ML estimates for known or invented materials (not calculations).

formula, space group, system, method, remark, result
BaP2O6N2H6 (1 0 -1), P21/c, -, ML-r2SCAN+rVV10, -, ionization potential 6.1 eV
Sb3Mn on a HfSiO4 substrate, -, -, ML-DFT (r2SCAN), a learned potential made the glass; this method failed a lab check, effective work function 4.7 eV
"interface of SrHf0.5Sn0.5O3 with YScO3, coherently strained to (001)-oriented Ba0.5Pb0.5Hf0.25Ti0.75O3", -, -, an ML model of a dielectric-dependent hybrid + SOC, this method failed a lab check, electron barrier from the first layer into the second 0.4 eV
Cu3Au (111)/HfGeO4 (112) stack, -, -, ML-r2SCAN+rVV10 with HSE06 band edges, -, electron barrier 3.1 eV
BrO2F (1 0 0), P212121, from the bulk band edges, ML-hybrid DFT (HSE06), -, ionization potential 8.9 eV
ScRh2B3, Cmcm, -, ML-DFT (r2SCAN), -, resistivity at 300 K 33 μΩ cm
Be2Fe on β-Ga2O3(-201), -, -, ML-r2SCAN with HSE06 band edges, this method failed a lab check, electron barrier -0.4 eV
Al-In-Zr-P-O glass (cation ratio Al:In:Zr:P = 46:30:22:2), -, -, ML-r2SCAN+rVV10, a learned potential made the glass, density 4.9 g/cm³
Tl2Ag2Hf3Se8, C2/m, "neutral vacant Ag site, Ag-rich limit", ML-DFT (r2SCAN), -, formation energy 0.5 eV
Ba7HgIn16O32, P1, -, ML-DFT (r2SCAN), -, shear modulus 41 GPa
Zn3TeSe2, Cc, N at the Se position, ML-hybrid DFT (HSE06), further charges may be stable, transition level above valence band (0/-1) 0.0 eV
"interface of Sr0.5Pb0.5SnO3 with LaScO3, coherently strained to (001)-oriented KNb0.75Sb0.25O3", -, -, an ML model of a dielectric-dependent hybrid + SOC, this method failed a lab check, hole barrier from the first layer into the second 0.5 eV
Pnma TiSi(210) on P41212 SiO2(100), -, -, ML-r2SCAN+rVV10 with HSE06 band edges, this method failed a lab check, electron barrier 3.2 eV
H4SeSO8, P21/c, "neutral vacant O site, O-rich limit", ML-DFT (r2SCAN), -, formation energy 1.0 eV
Pt, I41/amd, dilute-limit Al incorporation, ML-DFT (r2SCAN), -, heat of solution from its element -2.9 eV
"interface of ZnS0.3125Se0.1875Te0.5 with InAlP (In fraction 0.6875), coherently strained to (110)-oriented InP", -, -, ML-HSE06 + SOC, this method failed a lab check, hole barrier from the first layer into the second 0.1 eV
Hf32Al7GaSi16, I4/mmm, -, ML-DFT (r2SCAN), -, resistivity at 300 K 84 μΩ cm
Be5As4O15, P1, -, ML-DFT (r2SCAN), -, predicted band gap 4.5 eV
FeTi4(PO4)6, P-1, -, ML-r2SCAN+U, without LO-TO splitting, highest zone-center phonon 1248 cm-1
Na2BaGa2O2N2 (1 0 0), P42/m, from the bulk band edges, ML-DFT (r2SCAN), -, ionization potential 2.6 eV
FeNi3Ga2, P-3m1, -, ML-DFT (r2SCAN), -, plasma frequency 4.7 eV
glassy (Al2O3)0.54(La2O3)0.23(Y2O3)0.23, -, -, ML-r2SCAN with HSE06's shift, a learned potential made the glass; this method failed a lab check, predicted Tauc gap 5.8 eV
Fm-3m LaH2(111) on Pnma TcP3(100), -, -, ML-r2SCAN+rVV10 with HSE06 band edges, this method failed a lab check, electron barrier 0.2 eV
CuIn, Cmcm, "indium–copper anti-site defect pair, charge: 0", ML-DFT (r2SCAN), -, energy to exchange two nearby atoms 1.1 eV
ZnSnS2, P63mc, -, ML-r2SCAN+rVV10, -, shear modulus 21 GPa
NiTe2/1L-α-In2Se3 (tetrahedral In down) junction, -, -, ML-r2SCAN+rVV10 with HSE06 band edges, this method failed a lab check, electron barrier 0.6 eV
Co2Ga2GeSb, P-4n2, -, ML-DFT (r2SCAN), -, formation energy -0.1 eV/atom
CsNaHfBr6 (10-10), P-31c, from the bulk band edges, ML-r2SCAN+rVV10, -, ionization potential 6.9 eV
Mg2ZrS4, P4122, -, ML-DFT (r2SCAN), -, electron effective mass 0.8 m_e
SrO2, C2/c, Cl on O's site, ML-hybrid DFT (HSE06), further charges may be stable, transition level above valence band (0/-1) 2.1 eV
glassy (Al2O3)0.4(SiO2)0.519(La2O3)0.081, -, -, ML-DFT (r2SCAN), a learned potential made the glass, predicted gap with tail states 4.3 eV
NdCrGeO5, Pbam, -, ML-hybrid DFT (HSE06), -, electronic permittivity 4.1